CaGeN2 (001) with a PtCoO2 (0001) overlayer by ML-r2SCAN+rVV10 with HSE06 band edges (remark: this method failed a lab check) => electron barrier 2.63 eV
Sr2Ta2O7 (010)/Cs2S (001) heterojunction by ML-r2SCAN+rVV10 with HSE06 band edges => valence offset (film less substrate) -3.11 eV
SnGeC [P-3m1], neutral C vacancy, C-rich by ML-r2SCAN => formation energy 2.75 eV
La4Ho3ScSn3Te2 [R3m], (10-11) slab by ML-PBEsol => work function 2.95 eV
Ta5As4 on Si(110), with segregated Y by ML-r2SCAN with HSE06 band edges (remark: this method failed a lab check) => electron barrier 0.38 eV
Ir5Si4 [P21/m], (11-3) surface by ML-r2SCAN => work function 5.00 eV
Nb3In on Cd2SeTe(110) by ML-r2SCAN => interface energy 0.64 J/m²
Ca2Ag5Ga5 [Pmmm] by ML-r2SCAN => plasma frequency 5.55 eV
W2SiMg2 [Cmmm], (061) slab by ML-r2SCAN => surface energy 1.58 J/m2
Ag2CdH2F2 [I4/mmm] by ML-HSE06 => formation energy -0.70 eV/atom
Ba2SrCdO4 [Immm] by ML-r2SCAN => static dielectric constant 30.0
Sr3V2Te3S4 [P6_3] by ML-r2SCAN and PBEsol+U => electronic permittivity 9.3
In0.125Ga0.875P/Al0.6875Ga0.3125As0.6875P0.3125 on GaP(110) by ML-HSE06 with spin–orbit coupling (remark: this method failed a lab check) => electron barrier from the first layer into the second -0.41 eV
AlSeCl7 [P1] by ML-HSE06 => estimated band gap 4.05 eV
amorphous Co47Hf25Al14Ti14 oxide by ML-r2SCAN with HSE06's shift (remark: a learned potential made the glass; this method failed a lab check) => estimated Tauc gap 4.12 eV
ML HfSe2/Mo (100) interface by ML-r2SCAN+rVV10 with HSE06 band edges (remark: this method failed a lab check) => electron barrier 0.24 eV
YCu2/ZnO (0001) Schottky contact by ML-r2SCAN with HSE06 band edges (remark: this method failed a lab check) => electron barrier -0.55 eV
Ca2Si [Pnma], lithium atom occupying a calcium lattice site, at the defect's most favorable μ limit by ML-r2SCAN with HSE06 band edges (remark: further charges may be stable) => formation energy with Fermi level in mid gap 0.36 eV
film of Cu (001) on antifluorite-structured Na2O (111) by ML-r2SCAN+rVV10 with HSE06 band edges => electron barrier 2.47 eV
WO3 (001)/CuGaS2 (101) heterojunction by ML-r2SCAN+rVV10 with HSE06 band edges => valence offset (film less substrate) -1.87 eV
LaSc5Ag4 [Immm] by ML-PBEsol => resistivity at 300 K 62 μΩ cm
Zn5Ir6CN5 [P-3m1] by ML-HSE06 => estimated band gap 0.00 eV
LiAgCl6 [R-3], at a temperature of 300 K by ML-r2SCAN => isotopically pure lattice thermal conductivity 1.17 W/(m K)
CrV2O6 [P-1] by ML-r2SCAN+U => bulk modulus 80 GPa